Estimates for ideal, clean interfaces

1. orthorhombic Cu2SnTe3(101)/cubic CoSi2(111) interface: ML-predicted r2SCAN+rVV10 work of separation W_sep 1.5 J m-2
2. cubic CsCl(110)/cubic CsPbBr3(100) interface: ML-predicted r2SCAN+rVV10 work of separation W_sep 0.4 J m-2